Surrogate-model predictions

* litharge-type SnO, Ti interstitial in the +4 charge state: estimated r2SCAN energy barrier for diffusion (excluding formation) 1.05 eV
* ferroelectric orthorhombic HfO2, As_O-Zr_Hf pair: ML-predicted HSE06 (remark: shallow levels aren't counted) (+1/-1) level measured from the valence band maximum 2.5 eV